About these data: all values are estimated by a machine-learned model of the named method and are neither calculated nor measured. Some random noise has been added.

Modelling a pair of adjacent defects in MgO (Fm-3m) comprising Cr at an interstitial site and Br substituting for O with ML-estimated HSE06, one finds that the complex binding energy (sum of the two neutral formation energies minus that of the neutral pair) is 0.52 eV.
ML-estimated r2SCAN relaxed work of separation (impurity left on the energetically preferred surface) for an interface holding C at 0.70 monolayer coverage between Pb(111) and NaCl(110) (rock salt structure) (remark: not checked against measurements): 0.17 J/m².
Applied to the nearest-neighbour configuration of one Cu atom in place of a host La atom and an extra C atom between lattice sites in LaAlO3, ML-estimated HSE06 gives the neutral-pair binding energy (positive when the pair is more stable than its separate neutral parts) as 4.0 eV.
The ML-estimated HSE06 data give the pair dissociation energy (energy needed to split the neutral pair into isolated neutral defects) for the 1NN complex of the Mn_i defect with Zn occupying one Ce site in fluorite CeO2 as 4.7 eV.
For substitutional Sb on the C site adjacent to interstitial Sc in 4H-SiC (remark: all defects neutral), we find the ML-estimated HSE06 pair binding energy to be 0.4 eV.
Note on Ag(001) on HfC(001) (rock salt structure) with 1/4 ML of O between them (remark: not checked against measurements): relaxed adhesion energy (work per area to split the interface, minimized over which surface keeps the impurity) with ML-estimated r2SCAN is 0.8 J/m².
For the first-neighbour pair formed by vanadium occupying one Ge site and La at a site normally held by Ge in SiGe, ordered as zinc blende (the real alloy is random), the neutral-pair binding energy at the ML-estimated HSE06 level of theory is 2.0 eV.
At the ML-estimated r2SCAN+rVV10 level, the interfacial work of separation for an interface holding 8.4e14 atoms/cm² of B between In(101) and β-YF3-type YF3(111) (remark: this method failed a lab check: a work of adhesion's change between two substrates) is 0.35 J/m².
The ML-estimated HSE06 prediction for the cluster binding energy (isolated neutral vacancy and dopants minus the neutral cluster) of a complex of one vacancy and one Te and one Al on adjoining lattice sites in germanium is 3.16 eV.
Going by ML-estimated r2SCAN, the bulk-to-interface transfer energy (dopant energy at the best interface site minus that in the semiconductor) for C on the Si sublattice at the buried interface of RhSi (FeSi type)-covered SiGe(001) (remark: an idealized interface) should be about -1.07 eV.
Here the dopant segregation energy for one Mo atom in an interstitial position at the plane of contact between V2H and Si(001) (remark: an idealized interface) is given by ML-estimated r2SCAN as -2.61 eV.
For substitutional P on the Si site at the interface of Si(001) with an overlayer of ErAs (rock salt) (remark: an idealized interface), the dopant segregation energy (positive if the dopant prefers the semiconductor interior to every interface site) at the ML-estimated r2SCAN level of theory is -1.2 eV.
For reference, the ML-estimated r2SCAN relaxed adhesion energy (work per area to split the interface, minimized over which surface keeps the impurity) for W(110)/β-YF3-type YF3(001) with 11.5 atoms of N per square nanometre between film and substrate (remark: not checked against measurements) is about 0.6 J/m2.
For interstitial Mo located at the SiGe(001)/EuSi2 boundary (remark: an idealized interface), ML-estimated r2SCAN gives the minimum segregation energy (interface minus semiconductor interior, at the most favourable site) as -2.48 eV.
